Machine-learning estimates, not calculations

monoclinic hafnium(IV) oxide, (P(Hf) + Sr(Hf)) complex by surrogate HSE06 → binding energy of the complex (> 0 is attractive) for (P(Hf)–Sr(Hf))[−5] formed from P(Hf)[−3] + Sr(Hf)[−2] -0.68 eV
zinc monoxide (P6_3mc, hexagonal), vacancy-assisted diffusion of substitutional Te on O sites, wurtzite, 1+ charge state by surrogate r2SCAN → migration barrier 2.6 eV
wurtzite GaN (P63mc), C on Ga's site next to Sb on Ga's site by ML-predicted HSE06 → binding energy of the complex (> 0 is attractive) for EF at midgap -0.37 eV
4H-carborundum, (N(Si) + Sc(C)) complex by surrogate HSE06 (remark: shallow levels aren't counted) → (+2/+1) thermodynamic transition level above the valence band edge 0.59 eV
bixbyite In2O3 (Ia-3), C on O's site next to interstitial Mn by surrogate HSE06 (remark: shallow levels aren't counted) → (+4/+3) thermodynamic transition level above the valence band edge 1.69 eV
ZrSiO4 (I41/amd), Zn on Zr's site next to interstitial Co by ML-predicted HSE06 → binding energy of the complex (> 0 is attractive) for (Zn(Zr)–Co(i))[+1] formed from Zn(Zr)[−1] + Co(i)[+2] 2.86 eV
alpha-quartz silicon(IV) oxide, (C(O) + O(i)) complex by ML-HSE06 (remark: shallow levels aren't counted) → (+1/0) thermodynamic transition level above the valence band edge 2.73 eV
rutile TiO2 (P42/mnm), Al on Ti's site next to Sb on Ti's site by ML-estimated HSE06 (remark: shallow levels aren't counted) → (+2/0) thermodynamic transition level above the valence band edge 0.31 eV
c-elemental silicon, (Fe(i) + Ni(i)) complex by surrogate HSE06 → binding energy of the complex (> 0 is attractive) for neutral pair from neutral constituents 0.18 eV
α-aluminum(III) oxide (R-3c, rhombohedral), (Nb(Al) + Be(i)) complex by surrogate HSE06 → binding energy of the complex (> 0 is attractive) for (Nb(Al)–Be(i))[−2] formed from Nb(Al)[−2] + Be(i)[0] 1.61 eV
cadmium(II) telluride (F-43m, cubic), W(i) diffusion, zinc-blende, 1+ charge state by surrogate HSE06 → migration barrier 1 eV
beta-gallium sesquioxide (C2/m, monoclinic), (K(Ga) + Sr(Ga)) complex by ML-estimated HSE06 → binding energy of the complex (> 0 is attractive) for neutral pair from neutral constituents 1.11 eV
zinc-blende Si0.5Ge0.5, (C(Si) + Si(i)) complex, ordered alloy by estimated HSE06 → binding energy of the complex (> 0 is attractive) for EF at midgap 1.26 eV
w-aluminium nitride, (As(N) + As(N)) complex by surrogate HSE06 → binding energy of the complex (> 0 is attractive) for (As(N)–As(N))[+3] formed from As(N)[+1] + As(N)[+2] 0.98 eV
ordered Hf0.5Zr0.5O2 (Pc, monoclinic), (C(Zr) + Si(Hf)) complex, ordered alloy by ML-predicted HSE06 (remark: shallow levels aren't counted) → (+3/+2) thermodynamic transition level above the valence band edge 0.74 eV
wurtzite BeO (P63mc), Ga on Be's site next to S on O's site by estimated HSE06 → binding energy of the complex (> 0 is attractive) for EF at midgap 0.36 eV
rock-salt magnesium monoxide, (B(Mg) + Na(i)) complex by ML-predicted HSE06 → binding energy of the complex (> 0 is attractive) for neutral pair from neutral constituents 1.76 eV
cubic Y2O3 (Ia-3), I on O's site next to interstitial F by ML-predicted HSE06 (remark: shallow levels aren't counted) → (+2/0) thermodynamic transition level above the valence band edge 1.35 eV
Sc2O3 (Ia-3), Co migration by the interstitial mechanism, bixbyite, charge +1 by surrogate r2SCAN → migration barrier 1.5 eV
β-trisilicon tetranitride, (S(N) + V(Si)) complex by ML-predicted HSE06 (remark: shallow levels aren't counted) → (+1/0) thermodynamic transition level above the valence band edge 0.69 eV
CuAu-I ordered In0.5Ga0.5As (P-4m2, tetragonal), (Lu(Ga) + F(i)) complex, ordered alloy by estimated HSE06 → binding energy of the complex (> 0 is attractive) for (Lu(Ga)–F(i))[−1] formed from Lu(Ga)[0] + F(i)[−1] 0.39 eV
diamond-cubic germanium (Fd-3m, cubic), (B(Ge) + F(i)) complex by ML-predicted HSE06 → binding energy of the complex (> 0 is attractive) for (B(Ge)–F(i))[0] formed from B(Ge)[−1] + F(i)[+1] 0.72 eV
fluorite calcium difluoride, (Mn(i) + N(i)) complex by ML-predicted HSE06 → binding energy of the complex (> 0 is attractive) for (Mn(i)–N(i))[+5] formed from Mn(i)[+3] + N(i)[+2] -1.77 eV
ZrO2 (P42/nmc), Ge migration by the interstitial mechanism, tetragonal, charge +2 by estimated HSE06 → migration barrier 1.84 eV
boron nitride (P6_3/mmc, hexagonal), Au(i) diffusion, hexagonal, neutral charge state by ML-estimated r2SCAN → migration barrier 0.24 eV
rhombohedral lanthanum aluminium oxide (R-3c, rhombohedral), (C(Al) + Si(La)) complex by estimated HSE06 (remark: shallow levels aren't counted) → (0/−2) thermodynamic transition level below the conduction band edge 0.77 eV
Si2N2O (Cmc21), In on Si's site next to Zr on Si's site by ML-estimated HSE06 → binding energy of the complex (> 0 is attractive) for (In(Si)–Zr(Si))[0] formed from In(Si)[0] + Zr(Si)[0] 0.24 eV
alpha-quartz germanium(IV) oxide, (As(Ge) + B(Ge)) complex by ML-HSE06 (remark: shallow levels aren't counted) → (0/−2) thermodynamic transition level below the conduction band edge 0.47 eV
rutile tin dioxide, complex formed by a niobium-for-tin substitution and a rhenium-for-tin substitution by ML-HSE06 → binding energy of the complex (> 0 is attractive) for (Nb(Sn)–Re(Sn))[+4] formed from Nb(Sn)[+1] + Re(Sn)[+3] -0.77 eV
yttrium aluminium garnet (Ia-3d, cubic), La(i) diffusion, garnet, 3+ charge state by surrogate HSE06 → migration barrier 1.78 eV
ceria (ceric oxide) (Fm-3m, cubic), (Cd(Ce) + I(O)) complex by ML-predicted HSE06 (remark: shallow levels aren't counted) → (−1/−3) thermodynamic transition level above the valence band edge 3.49 eV
α-tin(II) oxide, (W(Sn) + H(i)) complex by surrogate HSE06 → binding energy of the complex (> 0 is attractive) for (W(Sn)–H(i))[+3] formed from W(Sn)[+2] + H(i)[+1] -0.36 eV